Machine-learning estimates, not calculations

We ran ML-estimated r²SCAN+rVV10 on SiTe$_2$(01$\bar{1}$1) (P$\bar{3}$m1)/SrNb$_4$O$_6$(001) (P4/mmm) and found that its interface separation energy is 1 J/m^2.
When NdCd(110) (Pm$\bar{3}$m)/WS$_2$(0001) (P6$_3$/mmc) is calculated with ML-estimated r²SCAN+rVV10 (remark: this method failed a lab check: work of separation), the interface separation energy is 0.9 J/m^2.
We ran ML-estimated r²SCAN+rVV10 on InP(111)B (F$\bar{4}$3m)/Ge$_4$As$_2$Te$_7$(0001) (R$\bar{3}$m) and found that its interface separation energy is 0.4 J/m^2.
We ran ML-estimated r²SCAN+rVV10 on Fd-3m PrPt2(100) on P63/mmc AuSn(10-10) and found that its interface separation energy is 2.4 J/m^2.
When La(110) (Fm$\bar{3}$m)/TaMoN(001) (P4/nmm) is calculated with ML-estimated r²SCAN+rVV10, the interface separation energy is 2 J/m^2.
We ran ML-estimated r²SCAN+rVV10 on MoB(001) (I4$_1$/amd)/Ba$_2$PbO$_4$(001) (I4/mmm) (remark: this method failed a lab check: work of separation) and found that its interface separation energy is 2 J/m^2.
When HoRh(110) (Pm$\bar{3}$m)/B$_6$P(10$\bar{1}$1) (R$\bar{3}$m) is calculated with ML-estimated r²SCAN+rVV10 (remark: this method failed a lab check: work of separation), the interface separation energy is 3.3 J/m^2.
We ran ML-estimated r²SCAN+rVV10 on Ni$_3$Ge(100) (Pm$\bar{3}$m)/CaIn$_2$P$_2$(0001) (P6$_3$/mmc) (remark: this method failed a lab check: work of separation) and found that its interface separation energy is 3 J/m^2.
We ran ML-estimated r²SCAN+rVV10 on ScPdSb(110) (F$\bar{4}$3m)/RbLaO$_2$(10$\bar{1}$4) (R$\bar{3}$m) and found that its interface separation energy is 0.9 J/m^2.
When CuAu(110) (P4/mmm)/Nb$_3$Te(100) (Pm$\bar{3}$n) is calculated with ML-estimated r²SCAN+rVV10, the interface separation energy is 3 J/m^2.
When YPt$_2$(100) (Fd$\bar{3}$m)/Rh(110) (Fm$\bar{3}$m) is calculated with ML-estimated r²SCAN+rVV10, the interface separation energy is 4.3 J/m^2.
We ran ML-estimated r²SCAN+rVV10 on IrGe(001) (Pnma)/SnO$_2$(101) (P4$_2$/mnm) (remark: this method failed a lab check: work of separation) and found that its interface separation energy is 1.5 J/m^2.
We ran ML-estimated r²SCAN+rVV10 on Fm-3m Co(100) on Cmcm Ta3N5(001) (remark: this method failed a lab check: work of separation) and found that its interface separation energy is 2.6 J/m^2.
When YP(100) (Fm$\bar{3}$m)/InGaAs$_2$(100) (P$\bar{4}$m2) [zincblende (110)] is calculated with ML-estimated r²SCAN+rVV10 (remark: this method failed a lab check: work of separation), the interface separation energy is 1 J/m^2.
When Zr$_5$Ge$_3$(10$\bar{1}$0) (P6$_3$/mcm)/OsAl$_2$(001) (I4/mmm) is calculated with ML-estimated r²SCAN+rVV10 (remark: this method failed a lab check: work of separation), the interface separation energy is 3.5 J/m^2.
We ran ML-estimated r²SCAN+rVV10 on Si$_3$N$_4$(10$\bar{1}$0) (P31c)/ZnAs(010) (Pbca) and found that its interface separation energy is 2.4 J/m^2.